Crystal, Space group, System, Functional, Ionization energy [eV]
Sr9Zr4Sn2O21, "Pm, No. 6", "(010) face, from the bulk band edges", ML-hybrid DFT (HSE06), 6.37
Ba2CrF6, "Cmce, No. 64", "(011) face, from the bulk band edges", ML-hybrid DFT (HSE06), 4.65
BiScTe3, "Pna2_1, No. 33", "(010) face, from the bulk band edges", ML-DFT (r2SCAN), 5.24
AgCaAsO4, P-4, "(001) surface, from the bulk band edges", ML-hybrid DFT (HSE06), 7.38